Predictions of a model fitted to DFT for known or invented materials:

rubidium auride (#225); ML-r2SCAN+rVV10; m_h: 1.2 m0
Np₃CeLi₄NaSe₉ (#12); ML-r2SCAN meta-GGA; shear modulus μ: 26 GPa
Co₄NbMnTaSe₁₁ (#11); ML-r2SCAN meta-GGA; predicted band-gap energy: 0.0 eV
WS₂(0001) (P6₃/mmc)/SnO₂(110) (P4₂/mnm) stack; ML-r2SCAN+rVV10 with HSE06 band edges; valence band offset E_v(WS₂) − E_v(SnO₂): 3.1 eV
NdSb(100) (Fm-3m)/Co₂FeGa(110) (Fm-3m) junction, fit 2; ML-r2SCAN+rVV10 (remark: this method failed a lab check); work of separation W_sep: 1.9 J/m^2
Ag₂La₈TeS₁₂ (#113); ML-HSE06 hybrid DFT; ion-clamped dielectric constant: 6.6
LaPd₃(110) (Pm-3m)/CdO(100) (Fm-3m); ML-r2SCAN+rVV10 with HSE06 band edges (remark: this method failed a lab check); Φ_Bn: -0.9 eV
CdZnSiS₂O₂ (#2), (10-1)-oriented surface; ML-r2SCAN meta-GGA; surface energy γ: 0.4 J/m^2